Approximate values from a learned model (not calculations)

Calculations on ScPtInAl in Cmc21 with ML-DFT (r2SCAN) yield an absorptive part ε2 of the complex permittivity for 633 nm light of 20.5.
Calculations on YGe in P213 with ML-DFT (r2SCAN) yield a wavelength of the reflectance dip of 528 nm.
Calculations on Th2MnMo2 in Immm with ML-DFT (r2SCAN) yield an abs((N_↑ − N_↓)/(N_↑ + N_↓)) at EF of 0.1 %.
Calculations on In0.25Ga0.75Sb/In0.125Al0.3125Ga0.5625Sb on InP(001) with ML-HSE06+SOC yield an estimated energy gap of In0.125Al0.3125Ga0.5625Sb of 0.80 eV.
Calculations on AcCoNi4 in P-6m2 with ML-DFT (r2SCAN) yield a wavelength of the reflectance dip of 533 nm.
Calculations on Mg2AgZn2 in P4/mbm with ML-DFT (r2SCAN) yield a lightness in the CIE L*a*b* color space of 91.9.
With ML-DFT (r2SCAN), we obtain for a neutral Tl vacancy in TlAcMo2O8 in I-4 a ΔM_tot per vacancy of 0.011 μ_B.
With ML-DFT (r2SCAN), we obtain for TaRe4Ge2C3 in P1 a magnetic moment per atom of 0.000 μ_B/atom.
Calculations on La2MnAl7 in P4mm with ML-DFT (r2SCAN) yield a max. plasma freq. of 3.04 eV.
With ML-DFT (r2SCAN), we obtain for Ti2Mo2Rh in I4/mmm a universal anisotropy of 0.160.
With ML-r2SCAN+U shifted to the HSE06 gap, we obtain for Bi2CoO5 in C2/c a zero-frequency electronic birefringence Δn(0) of 0.65.
With ML-DFT (r2SCAN), we obtain for MnCoIrAs in F-43m a theoretical density of 11.8 g/cm3.
With ML-r2SCAN+rVV10, we obtain for Cd(0001) on MoB2(10−14) (rhombohedral MoB2 structure) (remark: this method failed a lab check) a work of adhesion (limited to the metal's work of cohesion) of 0.91 J/m^2.
Calculations on CaAs2F12 in Pnnm (evaluated at temperature T = 300 K) with ML-r2SCAN+rVV10 yield a wavenumber below which vibrational modes carry 90% of the heat current of 264 1/cm.
Calculations on rock salt-structured TaC(001) covered by Co(0001) with ML-r2SCAN+rVV10 (remark: this method failed a lab check) yield a work of adhesion (limited to the metal's work of cohesion) of 3.20 J/m^2.
Calculations on Tm2RuZn3 in P21/c with ML-DFT (r2SCAN) yield a R at λ = 650 nm of 56.3 %.
Calculations on Li2Al2W3TeO16 in C2 with ML-DFT (r2SCAN) yield an e⁻ polaron binding energy of 310 meV.
Calculations on InTiNbO6 in P-31c with ML-DFT (r2SCAN) yield an estimated minimum direct band gap of 3.19 eV.
Calculations on SiMo24Ir3Cl4F12 in P3m1 with ML-DFT (r2SCAN) yield a theoretical density of 7.81 g/cm3.
Calculations on Sr3P2F in C2/c with ML-r2SCAN+rVV10 and r2SCAN yield an averaged LO-phonon energy ELO of 30.4 meV.
Calculations on Ga5Ni6Sn in Cmmm with ML-DFT (r2SCAN) yield a ρ0λ along the best axis of 8.1 ×10⁻¹⁶ Ω m².
With ML-r2SCAN+SOC, we obtain for K6OTe2 in P-3m1 a bandgap (r2SCAN, SOC included) of 2.11 eV.
Calculations on amorphous Y34Zr24Al23Mg19 oxynitride with 7% N with ML-r2SCAN+rVV10 (remark: a learned potential made the glass) yield a bond length (mean) of 2.125 Å.
Calculations on TbCo2Ge2 in I4/mmm with ML-DFT (r2SCAN) (remark: 4f moments left out) yield a largest atomic magnetic moment of 0.88 μ_B.
Calculations on SrIrZn in P4/mmm with ML-DFT (r2SCAN) yield a max. plasma freq. of 4.41 eV.
Calculations on Ni4Sn in I4/m with ML-DFT (r2SCAN) yield a modulus of elasticity of 161 GPa.
Calculations on MgMnZnCdCu2As4 in I4/mmm with ML-r2SCAN+rVV10 yield a cohesive energy Ec of 3.08 eV atom⁻¹.
With ML-DFT (r2SCAN), we obtain for LaNiAlN in P4/nmm an imaginary part of the interband dielectric function at 1 eV of 10.1.
With ML-DFT (r2SCAN), we obtain for Bi2In in Fd-3m an imaginary part of the interband dielectric function at 2 eV of 19.6.
With ML-r2SCAN+SOC, we obtain for MgAlZnInSi2As6 in P63/m a spin-splitting energy ΔE (CB) of 0.0 meV.
With ML-DFT (r2SCAN), we obtain for a neutral Se vacancy in TiAsSe in Immm (Se-rich) a net magnetic moment change Δμ of 0.00 μ_B.
Calculations on H in an interstitial position in Mg2HgTe3 in Cc (under the most favorable growth conditions for the defect) with ML-r2SCAN+rVV10 with HSE06 band edges (remark: further charges may be stable) yield a defect formation energy at the valence band maximum (q = 0) of 2.39 eV.